La<sub>2</sub>Sn<sub>5</sub>/GaN(10-10) Schottky junction; ML-r2SCAN with HSE06 band edges (remark: this method failed a lab check); electron barrier 1.0 eV
HfAl<sub>3</sub>/GaN(10-10) Schottky junction; ML-r2SCAN with HSE06 band edges (remark: this method failed a lab check); electron barrier 0.6 eV